Estimated by a model fitted to DFT

Task: estimate the ML-estimated r2SCAN+rVV10 result for the cubic NbRh3(100)/hexagonal AuSn(0001) interface.
Answer: work of separation per unit area 3.38 J m⁻²

Task: estimate the ML-estimated r2SCAN+rVV10 result for the hexagonal ScB2(11-20)/hexagonal C(0001) interface.
Answer: work of separation per unit area 0.73 J m⁻²

Q: What does ML-estimated r2SCAN+rVV10 give for the tetragonal LaOCl(001)/cubic InSb(100) interface?
A: The work of separation per unit area is 0.22 J m⁻².

Q: What does ML-estimated r2SCAN+rVV10 give for the cubic TbZn(100)/orthorhombic W2C(111) interface?
A: The work of separation per unit area is 4.05 J m⁻².

Task: estimate the ML-estimated r2SCAN+rVV10 result for R-3m RbDyO2(0001) on F-43m InP(100).
Answer: work of separation per unit area 0.44 J m⁻²

Task: estimate the ML-estimated r2SCAN+rVV10 result for the cubic Ag(110)/monoclinic Ca3WO6(010) interface (remark: this method failed a lab check: work of separation).
Answer: work of separation per unit area 0.97 J m⁻²

Q: What does ML-estimated r2SCAN+rVV10 give for the orthorhombic YSi(001)/hexagonal ScTe(10-10) interface?
A: The work of separation per unit area is 0.73 J m⁻².

Task: estimate the ML-estimated r2SCAN+rVV10 result for the cubic TmMg(110)/monoclinic Cu6Sn5(001) interface.
Answer: work of separation per unit area 2.66 J m⁻²

Task: estimate the ML-estimated r2SCAN+rVV10 result for Fm-3m YH2(111) on P63/mmc Co(10-10).
Answer: work of separation per unit area 2.52 J m⁻²

Q: What does ML-estimated r2SCAN+rVV10 give for the orthorhombic Cu3Al(021)/tetragonal AgGaS2(110) interface (remark: this method failed a lab check: work of separation)?
A: The work of separation per unit area is 1.52 J m⁻².

Task: estimate the ML-estimated r2SCAN+rVV10 result for Pm-3m SrTiO3(100) on F-43m TiPtGe(100).
Answer: work of separation per unit area 1.49 J m⁻²

Task: estimate the ML-estimated r2SCAN+rVV10 result for Ti(0001)/Ta-ended TaN(10−12) (tungsten carbide structure) (remark: this method has passed no lab check, and failed one on pairs that react).
Answer: interface separation energy 4.23 J m⁻²

Task: estimate the ML-estimated r2SCAN+rVV10 result for the cubic Ba3SnO(100)/cubic NbRh3(100) interface.
Answer: work of separation per unit area 2.55 J m⁻²

Task: estimate the ML-estimated r2SCAN+rVV10 result for Pm-3m SrHg(100) on Fm-3m Al(100).
Answer: work of separation per unit area 1.87 J m⁻²

Q: What does ML-estimated r2SCAN+rVV10 give for Ccce AuSn4(010) on Fm-3m GeTe(100) (remark: this method failed a lab check: work of separation)?
A: The work of separation per unit area is 0.56 J m⁻².

Q: What does ML-estimated r2SCAN+rVV10 give for Pm-3m ScPt3(111) on P41212 SiO2(101) (remark: this method failed a lab check: work of separation)?
A: The work of separation per unit area is 2.54 J m⁻².

Q: What does ML-estimated r2SCAN+rVV10 give for the hexagonal Nb4AlC3(0001)/cubic Be2C(111) interface (remark: this method failed a lab check: work of separation)?
A: The work of separation per unit area is 4.15 J m⁻².

Q: What does ML-estimated r2SCAN+rVV10 give for the cubic LuMg(110)/orthorhombic MgNb2O6(100) interface (remark: this method failed a lab check: work of separation)?
A: The work of separation per unit area is 2.43 J m⁻².

Q: What does ML-estimated r2SCAN+rVV10 give for the orthorhombic P(010)/orthorhombic Ba2ZnAs2(010) interface?
A: The work of separation per unit area is 0.59 J m⁻².

Q: What does ML-estimated r2SCAN+rVV10 give for the hexagonal NbAu2(11-20)/hexagonal TaSi2(0001) interface?
A: The work of separation per unit area is 3.9 J m⁻².

Q: What does ML-estimated r2SCAN+rVV10 give for the hexagonal Na3As(0001)/trigonal CaCd2As2(10-11) interface?
A: The work of separation per unit area is 0.72 J m⁻².

Task: estimate the ML-estimated r2SCAN+rVV10 result for the cubic HoTl(100)/cubic Ag(111) interface.
Answer: work of separation per unit area 2.31 J m⁻²

Task: estimate the ML-estimated r2SCAN+rVV10 result for the tetragonal CoPt(100)/cubic Al(110) interface.
Answer: work of separation per unit area 4.62 J m⁻²

Task: estimate the ML-estimated r2SCAN+rVV10 result for the orthorhombic RuB2(110)/cubic Si(110) interface (remark: this method failed a lab check: work of separation).
Answer: work of separation per unit area 3.23 J m⁻²

Task: estimate the ML-estimated r2SCAN+rVV10 result for I41/a SrWO4(001) on P-31m BaSb2O6(10-11).
Answer: work of separation per unit area 1 J m⁻²

Task: estimate the ML-estimated r2SCAN+rVV10 result for the orthorhombic InPO4(010)/tetragonal Ba2HfS4(110) interface.
Answer: work of separation per unit area 1.04 J m⁻²

Q: What does ML-estimated r2SCAN+rVV10 give for P6/mmm YB2(10-11) on P4/mbm KAlF4(001) (remark: this method failed a lab check: work of separation)?
A: The work of separation per unit area is 0.34 J m⁻².

Q: What does ML-estimated r2SCAN+rVV10 give for the cubic K2SnCl6(100)/tetragonal RuIn3(001) interface?
A: The work of separation per unit area is 0.43 J m⁻².

Task: estimate the ML-estimated r2SCAN+rVV10 result for the cubic NdPt2(111)/monoclinic Lu2Si2O7(110) interface (remark: this method failed a lab check: work of separation).
Answer: work of separation per unit area 1.57 J m⁻²

Q: What does ML-estimated r2SCAN+rVV10 give for Fm-3m NiSi2(110) on P-3m1 SrMg2As2(0001) (remark: this method failed a lab check: work of separation)?
A: The work of separation per unit area is 0.9 J m⁻².

Q: What does ML-estimated r2SCAN+rVV10 give for the cubic Cu(111)/cubic ScRh3(110) interface?
A: The work of separation per unit area is 3.45 J m⁻².

Task: estimate the ML-estimated r2SCAN+rVV10 result for the cubic VTc(110)/tetragonal CuAl2(110) interface.
Answer: work of separation per unit area 3.84 J m⁻²